Estimated by a model fitted to DFT

With ML-predicted HSE06, we obtain for a defect pair of Si substituting for Zn and N substituting for Te in zinc telluride a pairing energy for N_{Te}[1−] + Si_{Zn}[2+] → (N_{Te}–Si_{Zn})[1+] (positive means attraction) of 1.1 eV.
With ML-estimated HSE06, we obtain for Be on B's site next to Cd on B's site in h-BN [P63/mmc] a pairing energy for Be_{B}[0] + Cd_{B}[0] → (Be_{B}–Cd_{B})[0] (positive means attraction) of 1.47 eV.
Calculations on Ca on Al's site next to Ta on Al's site in wurtzite AlN [P63mc] with surrogate HSE06 (remark: shallow levels aren't counted) yield an acceptor ionization energy (1−/0) of 4.88 eV.
With ML-estimated HSE06, we obtain for Ge migration by the interstitial mechanism in GaP [F-43m] (zinc-blende, charge 0) a migration barrier of 0.82 eV.
With surrogate r2SCAN, we obtain for Seᵢ migration in monoclinic zirconium dioxide (2+ charge state) a migration barrier of 2.62 eV.
With ML-estimated r2SCAN, we obtain for vacancy-mediated Ca diffusion on the Al sublattice in aluminum arsenide (4- charge state) a migration barrier of 2.12 eV.
With estimated HSE06, we obtain for a defect pair of a vacant Si site and S substituting for Ge in zincblende Si₀.₅Ge₀.₅ (ordered alloy structure) (remark: shallow levels aren't counted) an acceptor level (1−/0) below Ec of 0.48 eV.
With ML-HSE06, we obtain for a defect pair of Ti substituting for Zn and antisite Ga on the O sublattice in IGZO [P2/m, #10] (ordered alloy structure) (remark: shallow levels aren't counted) a triple donor level (2+/3+) above Ev of 1.47 eV.
Calculations on a defect pair of interstitial H and Ti substituting for Y in cubic yttria with ML-predicted HSE06 (remark: shallow levels aren't counted) yield an acceptor ionization energy (1−/0) of 4.32 eV.
Calculations on a defect pair of interstitial F and a substitutional B impurity in germanium with ML-predicted HSE06 (remark: shallow levels aren't counted) yield a transition level (2−/0) above Ev of 0.58 eV.
With surrogate r2SCAN, we obtain for vacancy-mediated Zn diffusion on the Si sublattice in 4H-silicon carbide (2+ charge state) a migration barrier of 4.07 eV.
Calculations on La on Ga's site next to Zn on Ga's site in beta-Ga2O3 [C2/m] with ML-HSE06 (remark: shallow levels aren't counted) yield a donor level (0/1+) above Ev of 0.69 eV.
Calculations on a defect pair of Y substituting for Ti and S substituting for O in anatase (titania) with ML-predicted HSE06 (remark: shallow levels aren't counted) yield a transition level (5+/7+) above Ev of 1.29 eV.
With estimated HSE06, we obtain for a defect pair of interstitial Fe and Al substituting for Ga in gallium(III) arsenide (remark: shallow levels aren't counted) a donor ionization energy (0/1+) of 0.61 eV.
With ML-predicted HSE06, we obtain for a defect pair of interstitial H and S substituting for O in magnesia a pairing energy for Fermi energy at the valence band edge (positive means attraction) of -0.52 eV.
Calculations on a defect pair of Mo substituting for La and In substituting for La in hexagonal lanthana [P-3m1, #164] with ML-predicted HSE06 yield a pairing energy for In_{La}[0] + Mo_{La}[0] → (In_{La}–Mo_{La})[0] (positive means attraction) of 0.17 eV.